Surrogate-model predictions

## film of HfMo2(110) (Fd-3m) on Ru(0001) (P63/mmc)
estimated r2SCAN+rVV10 results
separation work: 5.2 J m⁻²

## film of Ir(110) (Fm-3m) on Ca4Bi2O(001) (I4/mmm)
estimated r2SCAN+rVV10 results
remark: this method failed a lab check: work of separation
separation work: 2.15 J m⁻²

## film of PaAs2(001) (P4/nmm) on In(001) (I4/mmm)
estimated r2SCAN+rVV10 results
separation work: 0.82 J m⁻²

## film of InGaO3(0001) (P63/mmc) on La2O3(01-11) (P-3m1)
estimated r2SCAN+rVV10 results
separation work: 1.18 J m⁻²